However they are worded, all statements below give machine-learned estimates of the named method's results, not calculations or measurements. Some random noise has been added.

For the Pd interstitial and the Si_Be substitutional defect on neighbouring sites in BeO (P63mc), the pair binding energy (energy of the isolated neutral defects minus that of the neutral pair) at the estimated HSE06 level of theory is 1.5 eV.
For an adsorbed Ni atom as a nearest neighbour of the C_Se substitutional defect in monolayer MoSe2, the estimated HSE06 neutral-pair binding energy (positive when the pair is more stable than its separate neutral parts) is 2.3 eV.
Property: pair binding energy; system: a complex of the V_Si defect and Ag at a site normally held by Si at nearest-neighbour separation in SiO2 (remark: all defects neutral); estimated HSE06 value: about 3.4 eV.
[estimated HSE06] The binding energy (cost of moving the two defects far apart, all species neutral) for the nearest-neighbour pair of P occupying one Al site and Ru on the Al sublattice in Al2O3 (R-3c) is 2.1 eV.
For a pair of adjacent defects in CaF2 comprising the Sc-on-Ca substitution and Re at a site normally held by Ca, the neutral complex binding energy expected from estimated HSE06 is about 0.49 eV.
Estimated HSE06 puts the neutral-pair binding energy for Bi at a site normally held by N immediately neighbouring Se substituting for N in bulk hexagonal BN at 0.7 eV.
If estimated HSE06 is used for the N vacancy next to an extra Nb atom between lattice sites in cubic BN, the resulting neutral-state binding energy is 7.6 eV.
If estimated HSE06 is used for the Al_Sn substitutional defect in the first coordination shell of La substituting for Sn in SnO (P4/nmm), the resulting neutral-pair binding energy is 0.03 eV.
Based on estimated HSE06, the binding energy (drop in energy from two distant neutral defects to one neutral pair) for one Mo atom in an interstitial position paired with substitutional P on the Y site at nearest-neighbour distance in bixbyite Y2O3 is estimated at about 3.0 eV.
